Estimates from a network trained on simulations for real and hypothetical materials.

ML-r2SCAN meta-GGA predicts that Sc7In (space group Fm-3m, no. 225) has a longitudinal sound speed of 5.4 km/s.
ML-r2SCAN meta-GGA predicts that KBeScS3 (space group Cmcm, no. 63) has a longitudinal sound speed of 5.5 km/s.
ML-r²SCAN+rVV10 predicts that Na2PdSe2 (space group Pbam, no. 55) has a longitudinal sound speed of 3.5 km/s.
ML-r2SCAN meta-GGA gives Zn2GaSbO6 (space group R3, no. 146) a longitudinal sound speed of 6.9 km/s.
ML-r2SCAN meta-GGA gives Cu2Se3O8 (space group C2/c, no. 15) a longitudinal sound speed of 3.4 km/s.
ML-r2SCAN meta-GGA predicts that Fe3MgO (space group Pm-3m) has a longitudinal sound speed of 6.0 km/s.
ML-r²SCAN+rVV10 gives C9H9BrZnN5 (space group P-1, no. 2) a longitudinal sound speed of 3.2 km/s.
ML-r2SCAN meta-GGA gives BaAl2O4 (space group Cmc2_1, no. 36) a longitudinal sound speed of 6.1 km/s.
ML-r²SCAN+rVV10 gives Mg3SnSe4 (space group Pmn2_1, no. 31) a longitudinal sound speed of 3.9 km/s.
ML-r2SCAN meta-GGA gives Lu3ScAl2O9 (space group P-3m1) a longitudinal sound speed of 6.7 km/s.
ML-r2SCAN meta-GGA gives Ca2Ir2In3Ni (space group Cm) a longitudinal sound speed of 3.7 km/s.
ML-r²SCAN+rVV10 predicts that Si2B7P7 (space group R3m) has a longitudinal sound speed of 10.1 km/s.
ML-r2SCAN meta-GGA predicts that Ba2SiO5 (space group P63/mmc) has a longitudinal sound speed of 5.0 km/s.
ML-r2SCAN meta-GGA predicts that YAuAl (space group Imm2, no. 44) has a longitudinal sound speed of 4.5 km/s.
ML-r2SCAN meta-GGA predicts that Cr2SbO (space group Pmmn, no. 59) has a longitudinal sound speed of 4.6 km/s.
ML-r2SCAN meta-GGA predicts that TbNi3CuB (space group P6/mmm) has a longitudinal sound speed of 5.4 km/s.
ML-r2SCAN meta-GGA predicts that YPtBi (space group F-43m) has a longitudinal sound speed of 3.8 km/s.
ML-r2SCAN meta-GGA predicts that La8IrIn2 (space group C2/m, no. 12) has a longitudinal sound speed of 2.9 km/s.
ML-r2SCAN meta-GGA gives CaBi5Sb6 (space group C2/m, no. 12) a longitudinal sound speed of 3.0 km/s.
ML-r2SCAN meta-GGA gives Mg5Sc21Ag10 (space group I4/mcm, no. 140) a longitudinal sound speed of 4.8 km/s.
ML-r²SCAN+U predicts that Cu2GaV3O8 (space group R-3, no. 148) has a longitudinal sound speed of 7.2 km/s.
ML-r²SCAN+U predicts that Co4MnO5 (space group P3m1, no. 156) has a longitudinal sound speed of 6.1 km/s.
ML-r²SCAN+rVV10 gives B9H7As7 (space group Pc, no. 7) a longitudinal sound speed of 4.0 km/s.
ML-r2SCAN meta-GGA predicts that CaScGa2Zn2 (space group P-3m1, no. 164) has a longitudinal sound speed of 5.1 km/s.
ML-r2SCAN meta-GGA predicts that ScHS (space group P213) has a longitudinal sound speed of 7.6 km/s.
ML-r2SCAN meta-GGA gives Ti4Ga13Pt6Au4 (space group P321, no. 150) a longitudinal sound speed of 4.2 km/s.
ML-r2SCAN meta-GGA gives BeIr2Al8 (space group Immm) a longitudinal sound speed of 6.3 km/s.
ML-r²SCAN+U gives Cu2Al3Sb(PO4)6 (space group P1, no. 1) a longitudinal sound speed of 7.3 km/s.
ML-r²SCAN+rVV10 predicts that CdSc2Te4 (space group Fd-3m, no. 227) has a longitudinal sound speed of 3.7 km/s.
ML-r²SCAN+rVV10 predicts that Y6IrMg10 (space group P-1, no. 2) has a longitudinal sound speed of 4.5 km/s.
ML-r2SCAN meta-GGA predicts that MnRh6Sn (space group Pmm2) has a longitudinal sound speed of 5.5 km/s.
ML-r2SCAN meta-GGA predicts that Y2ScPtAu2Zn3 (space group Amm2, no. 38) has a longitudinal sound speed of 3.8 km/s.